{"compound": "NdRu2O5", "space_group": "Pnma", "system": "(102) surface", "method": "an ML model of the study of adsorption in HSE06+D4 (starting from r2SCAN's structures)", "adsorption energy of oxygen from HSE06 with the D4 dispersion correction [eV]": 0.62}
{"compound": "(10-1)-oriented TiTa5N6 surface", "space_group": "C2/m", "method": "an ML model of the study of adsorption in HSE06 (starting from r2SCAN's structures)", "sulfur adsorption energy calculated with the HSE06 hybrid functional [eV]": -1.82}
{"compound": "(113)-oriented ordered Sc2BiSe0.5S0.5 surface", "space_group": "Fmm2", "method": "ML-RPBE", "adsorption energy of atomic hydrogen at the GGA-RPBE level [eV]": -0.31}
{"compound": "(001)-oriented Au4Ag3Pt2 surface", "space_group": "C2/m", "method": "ML-RPBE", "adsorption energy of atomic hydrogen at the GGA-RPBE level [eV]": -0.09}
{"compound": "Ti3NbSn2Co2", "space_group": "P3m1", "system": "(0001) surface", "method": "an ML model of the study of adsorption in HSE06+D4 (starting from r2SCAN's structures)", "adsorption energy of hydrogen from HSE06 with the D4 dispersion correction [eV]": -1.25}
{"compound": "(112)-oriented CuPd6As surface", "space_group": "I4/mmm", "method": "ML-RPBE", "ΔE_OH* (RPBE) [eV]": 0.62}
{"compound": "(101)-oriented GaZn2Na7KAs5 surface", "space_group": "Cc", "method": "ML-RPBE", "ΔE_OH* (RPBE) [eV]": -0.51}
{"compound": "(101)-oriented AlNaTe2 surface", "space_group": "I4/mcm", "method": "ML-DFT-r2SCAN", "adsorption energy E_ads of H at the r2SCAN level [eV]": 0.95}
{"compound": "(201)-oriented Cu11Mn4Pr2P9 surface", "space_group": "P4/mmm", "method": "an ML model of the study of adsorption in HSE06 (starting from r2SCAN+rVV10's structures)", "CO adsorption energy (HSE06) [eV]": -0.91}
{"compound": "Ag5Nb8O24", "space_group": "P222", "system": "(100) surface", "method": "an ML model of the study of adsorption in HSE06 (starting from r2SCAN+rVV10's structures)", "hydrogen adsorption energy calculated with the HSE06 hybrid functional [eV]": -2.05}
{"compound": "(110)-oriented L21 MnCo2Ge surface", "method": "ML-RPBE", "adsorption energy of atomic sulfur at the GGA-RPBE level [eV]": -2.22}
{"compound": "(11-20)-oriented Zn2CaAs2 surface", "space_group": "P-3m1", "method": "an ML model of the study of adsorption in HSE06+D4 (starting from r2SCAN's structures)", "E_ads of CO (HSE06+D4) [eV]": -0.52}
{"compound": "HfCaP", "space_group": "I4/mmm", "system": "(105) surface", "method": "ML-RPBE", "adsorption energy of atomic oxygen at the GGA-RPBE level [eV]": -3.00}
{"compound": "(11-20)-oriented SnAgAl surface", "space_group": "P-62m", "method": "ML-BEEF-vdW, on RPBE's structures", "O adsorption energy (BEEF-vdW) [eV]": -1.27}
{"compound": "(102)-oriented RaZnTe2 surface", "space_group": "I-42d", "method": "an ML model of the study of adsorption in HSE06+D4 (starting from r2SCAN+rVV10's structures)", "adsorption energy of hydrogen from HSE06 with the D4 dispersion correction [eV]": 1.31}
{"compound": "(110)-oriented W9Ni3Ga6Nb6N11 surface", "space_group": "I-42d", "method": "ML-DFT-r2SCAN", "adsorption energy E_ads of Cl at the r2SCAN level [eV]": -2.20}
{"compound": "(21-31)-oriented Mg6Sc2Y surface", "space_group": "P6/mmm", "method": "ML-RPBE", "ΔE_OH* (RPBE) [eV]": -2.03}
{"compound": "(010)-oriented HgAg2SiTe4 surface", "space_group": "Pc", "method": "ML-RPBE", "adsorption energy of atomic hydrogen at the GGA-RPBE level [eV]": 1.04}
{"compound": "(321)-oriented SnNi6Y12 surface", "space_group": "Im-3", "method": "ML-RPBE", "adsorption energy of atomic nitrogen at the GGA-RPBE level [eV]": -2.20}
{"compound": "(031)-oriented Ni3Li surface", "space_group": "Imm2", "method": "an ML model of the study of adsorption in HSE06+D4 (starting from r2SCAN's structures)", "adsorption energy of hydrogen from HSE06 with the D4 dispersion correction [eV]": -1.03}
{"compound": "(20-1)-oriented Cu5Si3 surface", "space_group": "C2/m", "method": "ML-RPBE", "adsorption energy of atomic nitrogen at the GGA-RPBE level [eV]": 0.23}
{"compound": "(01-15)-oriented Sc4Te7 surface", "space_group": "R-3m", "method": "ML-DFT-r2SCAN", "E_ads of H2O (r2SCAN) [eV]": -0.93}
{"compound": "LaScO3", "space_group": "Pnma", "system": "(121) surface", "method": "ML-RPBE", "ΔE_CO* (RPBE) [eV]": -0.38}
{"compound": "ThSn2O6", "space_group": "C2/m", "system": "(11-1) surface", "method": "an ML model of the study of adsorption in HSE06+D4 (starting from r2SCAN+rVV10's structures)", "adsorption energy of oxygen from HSE06 with the D4 dispersion correction [eV]": 3.15}
{"compound": "(10-14)-oriented VTi4S8 surface", "space_group": "R-3m", "method": "ML-DFT-r2SCAN", "adsorption energy E_ads of S at the r2SCAN level [eV]": -0.26}
{"compound": "(10-10)-oriented MoAgI2Br3 surface", "space_group": "P63/mcm", "method": "an ML model of the study of adsorption in HSE06+D4 (starting from r2SCAN's structures)", "adsorption energy of sulfur from HSE06 with the D4 dispersion correction [eV]": 0.63}
{"compound": "(111)-oriented Zn6NbSc4Zr surface", "space_group": "P4/mmm", "method": "ML-RPBE", "adsorption energy of atomic nitrogen at the GGA-RPBE level [eV]": -2.17}
{"compound": "Sc5Sb9", "space_group": "P4/n", "system": "(001) surface", "method": "ML-RPBE", "adsorption energy of atomic hydrogen at the GGA-RPBE level [eV]": 0.22}
{"compound": "(010)-oriented InKSe2 surface", "space_group": "Pbca", "method": "an ML model of the study of adsorption in HSE06+D4 (starting from r2SCAN's structures)", "E_ads of H2O (HSE06+D4) [eV]": -0.65}
{"compound": "(10-11)-oriented Fe9Ta2Hf surface", "space_group": "R-3m", "method": "ML-RPBE", "ΔE_CH3* (RPBE) [eV]": 0.11}
{"compound": "YbCrSb3", "space_group": "Pbcm", "system": "(100) surface", "method": "ML-RPBE", "ΔE_OH* (RPBE) [eV]": -0.98}
{"compound": "(22-1)-oriented SnLa2BaTe2 surface", "space_group": "C2/c", "method": "ML-DFT-r2SCAN", "adsorption energy E_ads of S at the r2SCAN level [eV]": -1.94}